Estimated by a model fitted to DFT

Q: What does ML-r²SCAN+rVV10 give for cadmium(0001) deposited on tungsten trioxide (001) (remark: this method failed a lab check: a work of adhesion's change between two substrates)?
A: The W_sep is 0.6 J m⁻².

Task: estimate the ML-r²SCAN+rVV10 result for hafnium disulfide (0001) (P-3m1) covered by niobium diselenide (0001) (P6₃/mmc) (remark: this method failed a lab check: work of separation).
Answer: W_sep 0.32 J m⁻²